Mg₂LaO₃ (P3̄m1) was studied in ML-r2SCAN+rVV10, where its formation energy per atom equals -2.93 eV atom⁻¹.
Zr12Ti3V3Au2N14 (P321) was studied in ML-HSE06, where its estimated VBM–CBM gap equals 0.00 eV.
Within ML-HSE06, Si₃Pb₂C₅ (P42₁2) is found to have an estimated VBM–CBM gap of 1.49 eV.
Within ML-r2SCAN with HSE06 band edges, Pt3Pb on SiGe(001) (remark: this method failed a lab check) is found to have an electron Schottky barrier of 0.79 eV.
MgAgRhF₆ (P312) was studied in ML-r2SCAN, where its effective hole mass equals 8.4 m_0.
Sr₄Ga₃Sb (P4/mmm) was studied in ML-r2SCAN, where its free-carrier plasma frequency equals 3.90 eV.
Within ML-r2SCAN with HSE06 band edges, Ni on Zn's site in NiZn2O3 (Imm2) (in the growth that favours it most) (remark: further charges may be stable) is found to have a defect formation enthalpy with the Fermi energy at midgap of 0.28 eV.
Within an ML model of the study of adsorption in HSE06+D4 (starting from r2SCAN's structures), a CrCu₂₃Si₈(001) slab (Amm2) is found to have a H adsorption energy (HSE06+D4) of -0.28 eV.
Within ML-r2SCAN, Lu₂Ru₃Ge₅ (Ibam) is found to have an estimated VBM–CBM gap of 0.00 eV.
Within ML-r2SCAN, BaCuSn (P6̄m2) is found to have an estimated VBM–CBM gap of 0.00 eV.
Within ML-r2SCAN, NdCd3P3 (P63/mmc) (remark: without LO-TO splitting) is found to have a maximum zone-center phonon frequency (no LO-TO splitting) of 311 cm⁻¹.
a-Si–Mg–B–Al–O–N (23.2 at.% Si, 7.5 at.% Mg, 4.7 at.% B, 3.9 at.% Al, 48.6 at.% O and 12.1 at.% N) was studied in ML-r2SCAN+rVV10 (remark: a learned potential made the glass), where its Young modulus equals 101 GPa.
Within ML-r2SCAN, BaGeO2(SO4) (P21/m) is found to have a K0 of 70 GPa.
Within ML-r2SCAN, 6H-SiC (0001) covered by VN is found to have a specific interfacial energy of 0.33 J/m^2.
a-Si–Al–Y–O (22.4 at.% Si, 7.1 at.% Al, 6 at.% Y and 64.5 at.% O) was studied in ML-r2SCAN+rVV10 (remark: a learned potential made the glass), where its density equals 2.93 g/cc.
Fm-3m NbN(100) on Pm-3m RbGeI3(110) was studied in ML-r2SCAN+rVV10 with HSE06 band edges (remark: this method failed a lab check), where its electron Schottky barrier equals 0.18 eV.
Within ML-r2SCAN+rVV10, Ga₂TePdSe₅ (P2₁/c) is found to have a directionally averaged lattice thermal conductivity κl at 300 K for a monoisotopic composition (Peierls–Boltzmann equation, r2SCAN) of 2.53 W/(m·K).
Within ML-r2SCAN+rVV10, K3Ba5SrNbS10 (Pmma) (remark: without LO-TO splitting) is found to have a maximum zone-center phonon frequency (no LO-TO splitting) of 337 cm⁻¹.
Within ML-r2SCAN and HSE06, Zr₂Mn₅S₁₁ (P4/ncc) is found to have a total (electronic + ionic) dielectric constant of 15.6.
amorphous Sb19Ge13Se54Te14 was studied in ML-r2SCAN+rVV10 (remark: a learned potential made the glass), where its E_form equals -0.14 eV atom⁻¹.
Within ML-r2SCAN and r2SCAN+rVV10, Hg₃BeTe₄ (P4̄3m) is found to have a total (electronic + ionic) dielectric constant of 18.8.
Within ML-r2SCAN+rVV10, amorphous Si69Hf31 oxynitride with 42% N (remark: a learned potential made the glass) is found to have a Young modulus of 139 GPa.
Within ML-r2SCAN, SrAlF₅ (P4/ncc) is found to have a K0 of 72 GPa.
Zr3TaAl2C2 (P3m1) was studied in ML-r2SCAN, where its formation energy per atom equals -0.70 eV atom⁻¹.